Rough figures, taken from calculations and perturbed at random

approximate HSE06 gives the Ca_Hf-Cu_i complex in monoclinic HfO2 (remark: the host may rearrange around Ca_Hf(0)) a E_B (neutral) of 6.34 eV.